Estimated by a model fitted to DFT

| Compound | Space group | System | Functional | Remark | Result |
|---|---|---|---|---|---|
| CdTe | - | F–Nb complex (FTe–NbCd) | ML-HSE06 | - | binding energy (positive if bound) for neutral pair from neutral constituents 0.64 eV |
| rocksalt ZrN | - | vacancy-assisted diffusion of substitutional Br on N sites | ML-r2SCAN | - | migration barrier 3.49 eV |
| β-Si3N4 | P63/m | C on Si's site next to Mg on Si's site | ML-estimated HSE06 | shallow levels aren't counted | E(2-/4-) - E$_{VBM}$ 5.07 eV |
| NiSi | Pnma | Li migration by the vacancy mechanism, orthorhombic, on Si's site, paired with a vacancy of Si | estimated r2SCAN | - | migration barrier 1.67 eV |
| CuAu-I ordered In$_{0.5}$Ga$_{0.5}$As | - | Lu–N complex (LuGa–NAs), ordered alloy structure | ML-HSE06 | - | binding energy (positive if bound) for neutral pair from neutral constituents 0.59 eV |
| GaN | - | Li–Te complex (LiGa–TeN) | ML-HSE06 | - | binding energy (positive if bound) for neutral pair from neutral constituents 5.12 eV |
| zincblende Si$_{0.5}$Ge$_{0.5}$ | #216 | Sn–N complex (Sn$_{\mathrm{Ge}}$–N$_{\mathrm{i}}$), ordered alloy structure | surrogate HSE06 | - | binding energy (positive if bound) for neutral pair from neutral constituents 0.17 eV |
| GaP | - | Hf–La complex (HfGa–LaGa) | ML-predicted HSE06 | - | binding energy (positive if bound) for Hf$_{\mathrm{Ga}}^{1+}$ + La$_{\mathrm{Ga}}^{0}$ → (Hf$_{\mathrm{Ga}}$–La$_{\mathrm{Ga}}$)$^{1+}$ 0.06 eV |
| Si | - | Na–Si complex (Na$_{\mathrm{i}}$–Si$_{\mathrm{i}}$) | surrogate HSE06 | - | binding energy (positive if bound) for neutral pair from neutral constituents 1.06 eV |
| fluorite-type NiSi$_2$ | - | vacancy-assisted diffusion of substitutional Ga on Ni sites | ML-estimated r2SCAN | - | migration barrier 3.48 eV |
| monoclinic HfO$_2$ | #14 | Ag–Ca complex (AgHf–CaHf) | ML-HSE06 | - | binding energy (positive if bound) for Ag$_{\mathrm{Hf}}^{0}$ + Ca$_{\mathrm{Hf}}^{2-}$ → (Ag$_{\mathrm{Hf}}$–Ca$_{\mathrm{Hf}}$)$^{2-}$ 1.01 eV |
| 4H-SiC | P63mc | Mn on C's site next to S on C's site | estimated HSE06 | - | binding energy (positive if bound) for Mn$_{\mathrm{C}}^{0}$ + S$_{\mathrm{C}}^{2+}$ → (Mn$_{\mathrm{C}}$–S$_{\mathrm{C}}$)$^{2+}$ 0.21 eV |